ML estimates for known or invented materials (not simulated directly)

(110) Ga₂MgGeN₄ surface in Pmn2₁, no. 31, from the bulk band edges
functional: ML-HSE06
ionisation energy: 6.0 eV

a-SiO₂–Ta₂O₅–La₂O₃ (56.1 mol% SiO₂, 28.1 mol% Ta₂O₅, 15.8 mol% La₂O₃)
functional: ML-r2SCAN
remark: a learned potential made the glass
DC dielectric constant: 13

Al₃Ga₆Ni₁₂Sn₂C in R3m, no. 160
functional: ML-r2SCAN
K_0: 160 GPa

(100) Ag₂SnSe₃ surface in Cmc2₁, no. 36
functional: ML-r2SCAN
γ_surf: 0.1 J m-2

KMoO4 in P21/c
functional: ML-r²SCAN+U and HSE06
static relative permittivity: 7

Cu₂InAlS₄ in I4̄, no. 82, point defect Vac_Al, growth conditions most conducive to defect formation
functional: ML-r²SCAN with HSE06 band edges
remark: further charges may be stable
formation energy ΔE_f with the Fermi level at the center of the bandgap: 1.6 eV

InP (indium monophosphide) in F4̄3m, no. 216, vanadium at the indium position
functional: an ML model of the study of a defect (r²SCAN, against HSE06's band edges)
remark: further charges may be stable
defect formation energy at mid-gap under the most favorable growth conditions: 1.5 eV

Y₂MgB₆ in P6/mmm, no. 191
functional: ML-r2SCAN
K_0: 160 GPa

NdMg₂(111) on PrOCl(001)
functional: ML-r²SCAN+rVV10 with HSE06 band edges
remark: this method failed a lab check; 4f levels left out
Schottky barrier Φ_n: 1.1 eV

a-SiO₂–La₂O₃–Y₂O₃–Sc₂O₃ (79.5 mol% SiO₂, 9 mol% La₂O₃, 8.4 mol% Y₂O₃, 3 mol% Sc₂O₃)
functional: an ML model of a learned potential
ρ_mass: 3.4 g/cm³

K₄SnH₈C₈I₁₀ in C222₁, no. 20
functional: ML-r²SCAN+rVV10
remark: without LO-TO splitting
highest Γ-point phonon frequency: 3007 cm^-1

monolayer PdS₂ in contact with Au(110)
functional: ML-r²SCAN+rVV10 with HSE06 band edges
remark: this method failed a lab check
Schottky barrier Φ_n: 0.5 eV

GeSe(001)/GaAs(100) junction
functional: ML-r²SCAN+rVV10
remark: this method failed a lab check
work of separation: 0.7 J m-2

ScGa₃N₄ in Cm, no. 8, point defect Agᵢ
functional: an ML model of the study of a defect (r²SCAN, against HSE06's band edges)
remark: further charges may be stable
defect formation energy at mid-gap under the most favorable growth conditions: 4.6 eV

Ba₄Au₂Bi₅ in P2/m, no. 10
functional: ML-r²SCAN+rVV10
estimated bandgap energy: 0.0 eV

O₃Se in P4/mmm, no. 123
functional: ML-r²SCAN+rVV10
E_form: -0.4 eV per atom